Estimates, from a fitted model

Columns: ML-estimated fundamental band gap [eV]; ML-estimated formation enthalpy [eV/atom]; ML-estimated thermal conductivity [W/m·K]; ML-estimated shear modulus G [GPa]; ML-estimated static dielectric constant
LaGa<sub>0.03</sub>Rh<sub>0.97</sub>O<sub>3</sub> 1.3, -2.47, 4.0, 61, 17.7
BrPS 2.7, -0.36, 2.3, 7.9, 9.1
Bi<sub>13</sub>Na<sub>9</sub>O<sub>24</sub> 2.7, -1.42, 1.8, 22, 18.0
AlAs<sub>2</sub>Rb<sub>3</sub> 1.3, -0.64, 0.9, 7.9, 10.2
Nb<sub>3</sub>O<sub>12</sub>RbW<sub>2</sub> 1.9, -2.57, 2.5, 61, 35.3
KTbSiS4 3.5, -1.66, 1.4, 16, 10.4
MnO<sub>6</sub>SrTi<sub>2</sub> 2.1, -3.14, 2.5, 90, 97
Mg2STe 3.6, -1.37, 4.6, 16, 7.4
InO<sub>3</sub>Sc (R-3c) 4.4, -2.90, 11, 77, 16.5
RbMg0.75Cd0.25P 1.6, -0.71, 2.2, 20, 11.2
Na<sub>0.89</sub>Cu<sub>0.11</sub>In<sub>5</sub>S<sub>8</sub> 2.1, -0.81, 2.0, 21, 15.3
Sr<sub>0.24</sub>Pb<sub>2.76</sub>P<sub>2</sub>S<sub>8</sub> 2.4, -0.55, 0.71, 15, 25.8
Te0.4S0.6 1.7, -0.01, 1.6, 11, 16.7
Rb2Mg3Te4 (Ibam) 3.1, -1.19, 1.0, 10, 8.8
Ba<sub>0.3</sub>Sr<sub>0.7</sub>CuSeF 2.9, -2.23, 1.3, 29, 11.7
Br<sub>2</sub>CoO<sub>6</sub> 3.7, -0.27, 2.5, 15, 6.0